# Approximate values from a learned model for known or invented materials

ML-r²SCAN+rVV10 run on amorphous bismuth tantalum tungsten oxide (Ta/(Bi+Ta+W) = 0.25, W/(Bi+Ta+W) = 0.16) (remark: a learned potential made the glass) finished: density ρ = 8.04 g/cc
ML-r²SCAN+rVV10 run on amorphous SiYAlON (26.8 at.% Si, 7.8 at.% Y, 2.6 at.% Al, 50.3 at.% O and 12.6 at.% N) (remark: a learned potential made the glass) finished: density ρ = 3.19 g/cc
ML-r²SCAN+rVV10 run on amorphous calcium niobium barium oxide (Ca0.83Nb0.09Ba0.08O1.135) (remark: a learned potential made the glass) finished: density ρ = 3.42 g/cc
ML-r²SCAN+rVV10 run on amorphous Ta70Bi14Si12Zr4 oxide (remark: a learned potential made the glass) finished: density ρ = 7.06 g/cc